Properties predicted by machine learning for known or invented materials (not first-principles results)

* amorphous SiO2/HfO2 interface modified by an oxide layer of 50 at.% Cs and 50 at.% Y on a cation basis: ML-r²SCAN (remark: a learned potential made the glass; this method failed a lab check; the HfO2 is largely crystalline) threshold shift -1.211 V
* amorphous SiO2/HfO2 interface modified by an oxide layer of 75 at.% Ge and 25 at.% Y on a cation basis: ML-r²SCAN (remark: a learned potential made the glass; this method failed a lab check; the HfO2 is largely crystalline) threshold shift -0.118 V
* amorphous SiO2/HfO2 with an oxide layer of 50% Gd and 50% Nb: ML-r²SCAN (remark: a learned potential made the glass; this method failed a lab check; the HfO2 is largely crystalline) threshold shift -0.208 V
* amorphous SiO2/HfO2 interface modified by an oxide layer of 75 at.% Ba and 25 at.% Na on a cation basis: ML-r²SCAN (remark: a learned potential made the glass; this method failed a lab check; the HfO2 is largely crystalline) threshold shift -1.452 V